ML estimates for possibly hypothetical materials (not calculations)

silicon(110) with a scandium trialuminide overlayer
functional: ML-r2SCAN with HSE06 band edges
remark: this method failed a lab check
n-type Schottky barrier: 0.4 eV

amorphous Mo38Si31Ca17Hf14 oxynitride with 9% N
functional: ML-r2SCAN+rVV10
remark: a learned potential made the glass
formation energy E_f: -2.8 eV/atom

Pr6Si4O17 (#13)
functional: ML-r²SCAN
electron band mass: 1.2 m_0

TaRu on GaN(10-10)
functional: ML-r²SCAN
interface energy per unit area: 0.9 J m-2

amorphous 46.9SiO2-15.4La2O3-29.6MgO-8Al2O3 (mol%)
functional: ML-r²SCAN
remark: a learned potential made the glass
energy of formation: -3.2 eV/atom

amorphous 51.5Y2O3-33.3ZrO2-15.2MgO (mol%)
functional: ML-r²SCAN
remark: a learned potential made the glass
dielectric constant κ (static): 19

FrCsCl2 (R3m)
functional: ML-r2SCAN+rVV10
electron band mass: 0.4 m_0

InxGa1−xAs (x = 0.6875)/InxAl1−xAs (x = 0.4375) heterostructure grown on AlAs0.3125Sb0.6875(001)
functional: ML-HSE06 with spin–orbit coupling
remark: this method failed a lab check
conduction band discontinuity ΔE_c (positive if higher in the second layer): 0.7 eV